These calculated values have been blurred a little, so none is exact.

For InBi on AlSb(001) (remark: this method failed its lab check), we find the approximate r2SCAN with HSE06 band edges Schottky barrier Φ$_{n}$ to be 1.58 eV.
What does approximate r2SCAN+rVV10 with HSE06 band edges give for the Schottky barrier Φ$_{n}$ of a film of cubic Co$_{2}$FeAl(100) on orthorhombic SrBi$_{2}$Ta$_{2}$O$_{9}$(100) (remark: this method failed a lab check: a barrier's change between two metals on one substrate)? 1.2 eV.
Method: approximate r2SCAN+rVV10 with HSE06 band edges; property: Schottky barrier Φ$_{n}$; structure: a film of tetragonal Ba$_{2}$Nb$_{5}$O$_{9}$(001) on InSe(0001) [P$\bar{6}$m2] (remark: this method failed a lab check: a barrier's change between two metals on one substrate); value: about -0.40 eV.
For reference, the approximate r2SCAN with HSE06 band edges Schottky barrier Φ$_{n}$ for PdGa on Ga$_{2}$AsP(110) (remark: this method failed its lab check) is 1.62 eV.
For the conduction band offset (barrier for electrons) for the amorphous B$_{0.6}$Ta$_{0.4}$O$_{1.9}$/GaN interface (remark: a learned potential made the glass; this method failed a lab check: barrier for electrons), the approximate r2SCAN with hybrid band edges value is about 2.04 eV.
For the conduction band offset (barrier for electrons) for the amorphous Y$_{0.8}$Si$_{0.2}$O$_{1.6}$/GaN interface (remark: a learned potential made the glass; this method failed a lab check: barrier for electrons), the approximate r2SCAN with hybrid band edges value is about 1.57 eV.
With approximate r2SCAN with HSE06 band edges, the Schottky barrier Φ$_{n}$ for Na on AlGaN$_{2}$(10$\bar{1}$0) (remark: this method failed its lab check) is 1.82 eV.
The approximate r2SCAN with HSE06 band edges Schottky barrier Φ$_{n}$ for CoSi$_{2}$ on GaN(000$\bar{1}$) (remark: this method failed its lab check) is about 0.53 eV.
The value we adopt for the approximate r2SCAN with HSE06 band edges Schottky barrier Φ$_{n}$ of NiB on SiGe(110) (remark: this method failed its lab check) is 0.8 eV.
Result for TiN(001) deposited on In$_{2}$O$_{3}$(0001) (corundum structure), approximate r2SCAN+rVV10 with HSE06 band edges level, Schottky barrier Φ$_{n}$: -1.46 eV.
Approximate r2SCAN+rVV10 with HSE06 band edges | Cu(001) on Ta2O5(110) (B-type pentoxide structure) | Schottky barrier Φ$_{n}$ | about 1.93 eV
Entry for a film of cubic Pt(110) on monoclinic Ga$_{2}$O$_{3}$(100) (remark: this method failed a lab check: a barrier's change between two metals on one substrate): approximate r2SCAN+rVV10 with HSE06 band edges Schottky barrier Φ$_{n}$ = about 1.2 eV.
The predicted Schottky barrier Φ$_{n}$ for Zr(0001) deposited on CaF$_{2}$(110) (fluorite structure), using approximate r2SCAN+rVV10 with HSE06 band edges, is about 2.9 eV.
Entry for a film of orthorhombic AuSn$_{4}$(001) on tetragonal La$_{2}$Pd$_{2}$O$_{5}$(100) (remark: this method failed a lab check: a barrier's change between two metals on one substrate): approximate r2SCAN+rVV10 with HSE06 band edges Schottky barrier Φ$_{n}$ = about 0.2 eV.
Approximate r2SCAN with HSE06 band edges predicts the Schottky barrier Φ$_{n}$ for Ca$_{5}$Sb$_{3}$ on CdSe(0001) (remark: this method failed its lab check) to be 0.02 eV.
Note that the approximate r2SCAN+rVV10 with HSE06 band edges Schottky barrier Φ$_{n}$ for Fm-3m TaC(100) on 6H SiC(10-10) (remark: this method failed a lab check: a barrier's change between two metals on one substrate) is about 1.59 eV.
For Pbcn Mo2C(111) on Pnma YCuS2(100) (remark: this method failed a lab check: a barrier's change between two metals on one substrate), the approximate r2SCAN+rVV10 with HSE06 band edges Schottky barrier Φ$_{n}$ is 0.56 eV.
The approximate r2SCAN with HSE06 band edges number for the Schottky barrier Φ$_{n}$ of YIn3 on ZnS(110) (remark: this method failed its lab check) is 1.1 eV.
